Estimates, from a fitted model

# ML-estimated highest phonon frequency [wavenumbers]; ML-estimated bulk modulus K [gigapascals]; ML-estimated melting temperature T_m [kelvin]; ML-estimated enthalpy of formation [eV/at.]
OSnTb (space group R-3m, rhombohedral), 445, 75, 1707, -2.4
Ga0.8Sb0.2, 216, 49.7, 502, -0.06
SrGaO2, 643, 96, 1730, -2.6
FeS10Tb3Y3, 359, 77, 1681, -2.1
F, 1108, 4.01, 78.0, -0.22
H9Li2Re, 1987, 22.5, 552, -0.20
C3Ga5Li3N2, 920, 95, 1194, -0.27
Rb2Sn0.08Ir0.92F6, 604, 23.7, 844, -2.4
CuO6SSr2, 1127, 85, 1481, -2.3
Ru0.4Ir0.6S1.95, 450, 155, 1559, -0.55
AlHoS14 (space group Imma, orthorhombic), 636, 16.0, 636, -0.56
ordered Ba0.5Sr0.5F2, 308, 60, 1537, -4.2
Ge3KO9V, 1011, 65, 1284, -2.1
ZrSb (space group P63/mmc), 228, 93, 1992, -0.9
Sr2H3F, 1062, 44.6, 1271, -1.5
Ho3NOTe2 (space group C2/m, monoclinic), 546, 70, 1876, -2.3
CrCsSe2, 258, 43.7, 1305, -1.0
F6MoRb, 703, 10.8, 618, -2.8
Zn(LiO)2, 634, 90, 1512, -2.0
FFeSe (space group R-3m, rhombohedral), 394, 51, 1068, -1.3
HfMoO4, 769, 207, 2078, -2.9
AgCl6Cs2Y, 295, 25.6, 970, -2.2
Ba4O6Ru, 594, 91, 1792, -2.5